These calculated values have been blurred a little, so none is exact

formula & space group & case & method & remark & result \\
\hline
diamond-cubic Ge & Fd-3m & Ga on Ge's site next to Sn on Ge's site & approximate HSE & - & binding energy of the complex (positive if bound) for neutral defects -0.02 eV \\
zinc telluride & - & Pd$_{\mathrm{i}}$ migration, neutral & approximate r²SCAN & - & 3D migration barrier 0.43 eV \\
alpha-SnO & P4/nmm & F on O's site next to interstitial H & approximate HSE & - & binding energy of the complex (positive if bound) for F$_{\mathrm{O}}$ (q = +1) + H$_{\mathrm{i}}$ (q = +1) → (F$_{\mathrm{O}}$-H$_{\mathrm{i}}$) (q = +2) 0.33 eV \\
α-quartz SiO2 & P3221 & Mg on Si's site next to interstitial Li & approximate HSE & the host may rearrange around Mg_Si–Li_i(+2) & (2+/1+) defect level above the top of the valence band 0.32 eV \\